Sr-Cu-Al compound SrCu3Al2 (Cmcm, orthorhombic), (120)-oriented surface / ML-r²SCAN / E_surf: 1.15 J m-2
lithium in molybdenum at 900 K / ML-r²SCAN / intergranular segregation free energy: -0.56 eV
lithium beryllium chloride Li22BeCl24 (P-42m, tetragonal) / ML-r²SCAN / conduction-band effective mass: 0.54 m_0
P21/m Nb2Se3(10-1) on R-3c LaAlO3(0001) / ML-r2SCAN+rVV10 with HSE06 band edges (remark: this method failed a lab check) / electron injection barrier: 1.85 eV
β-(In0.25Y0.75)2O3/β-Al0.5In0.5GaO3 (substrate: β-Ga2O3(−201)) / an ML model of a dielectric-dependent hybrid + spin-orbit coupling (remark: this method failed a lab check) / CBO (second layer − the first layer): -1.29 eV
Cd6PdRuO10 (Pmn21), (211) surface, from the bulk band edges / ML-HSE / ionisation energy: 5.70 eV
Bi2AsS2 (C2/m, monoclinic), F replacing S, in the growth that favours it most / ML-r2SCAN+rVV10 with HSE06 band edges (remark: further charges may be stable) / defect formation enthalpy with the Fermi energy at midgap: 0.58 eV
Sr-Ca-Zn compound SrCaZn (P4/mmm, tetragonal) / ML-r²SCAN / free-carrier plasma frequency: 4.29 eV
Ti-Ni-Al compound TiNi2Al5 (Pmmn, orthorhombic) / ML-r²SCAN / αV/3 at 300 K: 10.3 ppm/°C
C6H24F6N2O2Sn (C2/m, monoclinic) / ML-r2SCAN+rVV10 / conduction-band effective mass: 1.09 m_0
strontium tin fluoride SrSn2F6 (P-1, triclinic), F-site vacancy / ML-DD-RSH-CAM (remark: further charges may be stable) / charge-state transition level (1+/0) referenced to the VBM: 4.02 eV
H10C2Br7N7O6 (P1) / ML-HSE / E_form: -0.23 eV atom⁻¹
Ba-Pd-In-La compound BaPd2In2La (Cmcm, orthorhombic) / ML-r²SCAN / free-carrier plasma frequency: 2.98 eV
lithium protactinium vanadium oxide LiPaVO5 (C2/c, monoclinic), (001)-oriented surface / ML-r2SCAN+rVV10 / ionisation energy: 3.98 eV
GaAsSb (81.25% Sb)/Al0.6875Ga0.3125As0.4375Sb0.5625 (substrate: GaAs(001)) / ML-HSE06 + spin-orbit coupling (remark: this method failed a lab check) / CBO (second layer − the first layer): -0.05 eV
ordered Hg0.5Zn0.5S (Pmc21, orthorhombic) / ML-r²SCAN / electronic contribution to the dielectric constant from r2SCAN: 6.91
non-crystalline germanium-arsenic-selenium-sulfur (8 at.% Ge, 19 at.% As, 61 at.% Se and 12 at.% S) / an ML model of a learned potential / dens.: 3.89 g/cm3
Mg-Hf-Pd compound Mg4HfPd15 (P4/mmm, tetragonal) / ML-r²SCAN / free-carrier plasma frequency: 4.31 eV
Sr-In-Ga compound SrIn4Ga2 (Cmmm, orthorhombic) / ML-r²SCAN / E_form: -0.25 eV atom⁻¹
MgMoO4·H2O (P-1, triclinic), Li replacing Mg / ML-HSE (remark: further charges may be stable) / charge-state transition level (0/1−) referenced to the VBM: 1.24 eV
NbPd3(112) on Ti3AlC(100), fit 3 / ML-r2SCAN+rVV10 (remark: this method failed a lab check) / work of separation: 3.84 J m-2
barium niobium molybdenum oxide BaNb2MoO6 (P-62m, hexagonal), (10-11)-oriented surface / ML-r²SCAN / E_surf: 1.40 J m-2
Tl5SrTiVSe8 (P21212) / ML-r2SCAN+rVV10 / elastic shear modulus: 9.4 GPa
CrGeSe3 (Fdd2, orthorhombic) / ML-r2SCAN+rVV10 / E_form: -0.52 eV atom⁻¹
CuMn2SeO6 (C2/c) / ML-r²SCAN / bulk modulus B: 97 GPa
1L-BiOCl supported on iron(110) / ML-r2SCAN+rVV10 / unrelaxed interfacial cleavage energy: 0.65 J m-2
non-crystalline La15.3Y14.6Si8.4O61.7 / ML-r2SCAN+rVV10 (remark: a learned potential made the glass) / dens.: 5.22 g/cm3
Pt3TlY2Na3F18 (P-1, triclinic) / ML-r²SCAN / conduction-band effective mass: 4.0 m_0
thallium cadmium telluride Tl2Cd3Te4 (C2/c, monoclinic) / ML-HSE06 with spin-orbit coupling where it matters / conduction-band effective mass: 0.30 m_0
non-crystalline hafnium-selenium-sulfur (65 at.% Hf, 21 at.% Se and 14 at.% S) / ML-r2SCAN+rVV10 (remark: a learned potential made the glass) / dens.: 11.67 g/cm3
cobalt aluminum chloride CoAlCl4 (P-1, triclinic) / ML-r2SCAN+rVV10 / mh: 10.3 m_0
GdY2Cu12Au3 (Fmmm), Gd and Au on each other's sites, charge: 0 / ML-r²SCAN / E_f (close antisite pair): 1.88 eV